Surrogate-model predictions

When Cl_C–W_Si in 4H-silicon carbide is calculated with ML-HSE06 (remark: shallow levels aren't counted), the transition level below conduction band (+1/0) is 0.6 eV.

We ran estimated HSE06 on Re_Hf–v_O in HZO (space group Pc) (ordered alloy) (remark: shallow levels aren't counted) and found that its transition level below conduction band (+2/+1) is 2.07 eV.

We ran ML-HSE06 on v_In–Naᵢ in bixbyite indium(III) oxide (remark: shallow levels aren't counted) and found that its transition level below conduction band (+1/-2) is 1.06 eV.

When As_Zr–Feᵢ in baddeleyite (zirconium dioxide) is calculated with surrogate HSE06 (remark: shallow levels aren't counted), the transition level below conduction band (+3/+2) is 3 eV.

When Br_O–I_O in ferroelectric orthorhombic hafnia is calculated with ML-HSE06 (remark: shallow levels aren't counted), the transition level below conduction band (0/-2) is 0.79 eV.

We ran ML-HSE06 on La_Al–Ti_Al in wurtzite aluminum nitride (space group P6₃mc) (remark: shallow levels aren't counted) and found that its transition level below conduction band (+2/+1) is 5.51 eV.